Estimates for ideal, clean interfaces

crystal & theory & remark & result \\
\hline
InTe (100) with an Al (100) overlayer & ML-r2SCAN+rVV10 & - & interface separation energy 0.81 J/m^2 \\
Ta (100) with a HoRh (110) overlayer & ML-r2SCAN+rVV10 & - & interface separation energy 3.7 J/m^2 \\
hexagonal BN (0001) with a TiGe2 (010) overlayer & ML-r2SCAN+rVV10 & this method failed a lab check: work of separation & interface separation energy 0.36 J/m^2 \\
ZnF2 (100) with a Ca4Bi2O (001) overlayer & ML-r2SCAN+rVV10 & - & interface separation energy 1.06 J/m^2 \\
Fm-3m ThO2(110) on P63/mmc K3As(0001) & ML-r2SCAN+rVV10 & - & interface separation energy 0.6 J/m^2 \\
Pm-3m CsAu(110) on P21/m ZrS3(001) & ML-r2SCAN+rVV10 & - & interface separation energy 0.39 J/m^2 \\
Cu2CdSiTe4 (103) with a bcc W (110) overlayer & ML-r2SCAN+rVV10 & this method failed a lab check: work of separation & interface separation energy 2.37 J/m^2 \\
Cmcm ScGe(111) on I41md TaP(001) & ML-r2SCAN+rVV10 & - & interface separation energy 3.64 J/m^2 \\
hexagonal CdSe (10-10) with a PdGe (101) overlayer & ML-r2SCAN+rVV10 & this method failed a lab check: work of separation & interface separation energy 1.14 J/m^2 \\
SiGe (110) with a Dy (10-10) overlayer & ML-r2SCAN+rVV10 & this method failed a lab check: work of separation & interface separation energy 2.79 J/m^2 \\
Cu3Al (021) with a VIr3 (100) overlayer & ML-r2SCAN+rVV10 & - & interface separation energy 4.4 J/m^2 \\
NdCd (100) with a Pd4Se (110) overlayer & ML-r2SCAN+rVV10 & - & interface separation energy 4.11 J/m^2 \\
Cs (100) with a MnIr (101) overlayer & ML-r2SCAN+rVV10 & - & interface separation energy 1.05 J/m^2 \\
CuPd (110) coating on Cu2O (111) & ML-r2SCAN+rVV10 & this method failed a lab check: a work of adhesion's change between two substrates & work of interfacial separation per unit area 2.17 J/m^2 \\
BaPd (010) with a hexagonal NbN (10-12) overlayer & ML-r2SCAN+rVV10 & - & interface separation energy 1.99 J/m^2 \\
PtCoO2 (0001) with a HfIr3 (111) overlayer & ML-r2SCAN+rVV10 & - & interface separation energy 6.41 J/m^2 \\